Within ML-DFT (r2SCAN), cubic Be<sub>8</sub>Ni<sub>4</sub>Ru (space group I-43m) is found to have a bulk modulus of 182 GPa.